Estimated by a model fitted to DFT

| Crystal | Theory | Remark | Work of separation [J/m²] |
|---|---|---|---|
| YMg(110) (Pm-3m)/TiIr3(111) (Pm-3m) stack | surrogate r2SCAN+rVV10 | - | 3.73 |
| La(111) on top of HfC(110) (rock salt type) | surrogate r2SCAN+rVV10 | this method has passed no lab check, and failed one on pairs that react | 3.72 |